Neural-network predictions for known or invented materials (not first-principles results).

[ML-r²SCAN+rVV10 with HSE06 band edges] YB₁₂(100) [Fm-3m]/Cu₂CdSnTe₄(001) [I-42m] contact (remark: this method failed a lab check): electron barrier = 0.2 eV
[ML-r²SCAN+rVV10] KPa₃O₂N₄ (No. 123): estimated band gap = 1.6 eV
[ML-r²SCAN+rVV10] NbP(001) [I4₁md] on Cu(111) [Fm-3m], lattice match 4 (remark: this method failed a lab check): work of separation = 3.8 J/m²
[ML-r2SCAN meta-GGA] SrPtNiGa₂ (No. 129), (103) facet: work function = 3.6 eV